compound & symmetry & system & theory & remark & result \\
\hline
GeRe₂O₆ & P4₂/mnm & (101) face & ML-r²SCAN+rVV10 & - & ionization energy 5.28 eV \\
amorphous Al69In31 oxide & - & - & ML-r²SCAN+rVV10 & a learned potential made the glass & gravimetric density 4.45 g/cc \\
amorphous SiO₂-P₂O₅-B₂O₃ (molar ratio 78:12.8:9.1) & - & - & ML-r²SCAN+rVV10 & a learned potential made the glass & gravimetric density 2.23 g/cc \\
Sc₂Co₁₇ & R-3m & - & ML-r2SCAN & - & predicted bandgap 0.00 eV \\
amorphous Si91Al9 oxynitride with 23% N & - & - & ML-r2SCAN & a learned potential made the glass & energy of formation per atom -2.41 eV atom⁻¹ \\
BiPtO₄ & P-1 & interstitial Bi diffusion, ion charge: 2, path: the easiest & ML-r²SCAN+U on a learned potential's paths & - & migration energy barrier 0.81 eV \\
LaAl₂As₃ & Cmc2₁ & migration of the La vacancy, ion charge: 3, path: the easiest & ML-r²SCAN+rVV10 on a learned potential's paths & - & migration energy barrier 1.71 eV \\
Na₂Tl₄Cr₃In₃Se₁₂ & P-3m1 & - & ML-r2SCAN & without LO-TO splitting & maximum zone-center phonon frequency (no LO-TO splitting) 261 cm^-1 \\
yttrium sulfide & C2/m & Zr on the Y site & ML-r²SCAN with HSE06 band edges & further charges may be stable & trap level E_t − E_v (0/1-) 2.64 eV \\
amorphous In₂O₃-SnO₂-WO₃-Ga₂O₃ (molar ratio 59:24.6:11.5:4.9) & - & - & ML-r²SCAN+rVV10 & a learned potential made the glass & ΔE_form -1.83 eV atom⁻¹ \\
Ni₄CuGe & Pmmm & - & ML-r2SCAN & - & modulus of rigidity (G) 73 GPa \\
Li2MnSiO4 & Pnma & - & ML-r²SCAN+U and HSE06 & - & ε_∞ 2.75 \\
orthorhombic Co₂Si (001)/hexagonal Li₃P (0001) & - & - & ML-r²SCAN+rVV10 with HSE06 band edges & this method failed a lab check & n-type SBH 0.10 eV \\
V₅In₂Si₃Ge₂Ir₃ & P-1 & - & ML-r2SCAN & - & modulus of rigidity (G) 72 GPa \\
SrNi₂In₂Si & Cmmm & - & ML-r2SCAN & - & resistivity ρ at 300 K 17.5 micro-ohm cm \\
HfZnMoCO8 & Pbcn & - & ML-HSE06 & - & predicted bandgap 4.71 eV \\
Ge₂TeO₂ & Cc & - & ML-r²SCAN+rVV10 & - & compression modulus 17.2 GPa \\
lithium peroxide & C2/m & (001) face, from the bulk band edges & ML-r2SCAN & - & ionization energy 4.26 eV \\
Mg5YAl9Te20 & I-4 & - & an ML model of an optimally tuned hybrid with spin-orbit coupling & - & predicted bandgap 2.96 eV \\
CaSn₃Br₈ & R-3m & neutral Ca monovacancy, Ca-rich chemical potentials & ML-r²SCAN+rVV10 & - & formation enthalpy 7.10 eV \\
LaMo₂Sn & P4/nmm & - & ML-r2SCAN & - & predicted bandgap 0.00 eV \\
potassium tetrafluoroferrate(III) & Pnma & (121) face, from the bulk band edges & ML-r²SCAN+U+rVV10 & - & ionization energy 8.81 eV \\
Pt₆GaGe & P4/mmm & - & ML-r2SCAN & - & predicted bandgap 0.00 eV \\
FrNa₄Zn₂P₃ & F-43m & (210) face & ML-r2SCAN & - & surface energy γ 0.39 J/m^2 \\
crystalline Ta3MoN4 on amorphous HfSiO4 with 7 O/nm² between them & - & - & ML-r2SCAN & a learned potential made the glass & work of separation W_sep without relaxation 2.73 J/m^2 \\
lanthanum niobate & P2/c & - & ML-r2SCAN & - & clamped-ion permittivity ε_∞ computed with the r2SCAN functional 4.58 \\
KTaO₃/LaScO₃ heterostructure on SrTiO₃(001) & - & - & an ML model of a dielectric-dependent hybrid+SOC & this method failed a lab check & E_c(second layer) - E_c(first layer) 2.69 eV \\
LaMnAsO6 & P312 & (0001) surface & ML-PBEsol & - & surface energy γ 1.29 J/m^2 \\
PtSe₂ monolayer on an Ag (111) electrode & - & - & ML-r²SCAN+rVV10 & - & ideal work of separation (unrelaxed) 0.90 J/m^2 \\
SrO/SiGe₃ interface & - & - & ML-r²SCAN with hybrid band edges & a learned potential made the glass; this method failed a lab check & conduction band offset (insulator minus the semiconductor) 1.33 eV \\
ScNiPt6 & Fm-3m & (110) surface & ML-RPBE & - & RPBE adsorption energy of H -0.51 eV \\
Cs₃PaO₄(OH)₂·3H₂O & C2/c & - & ML-HSE06 & - & predicted bandgap 5.25 eV \\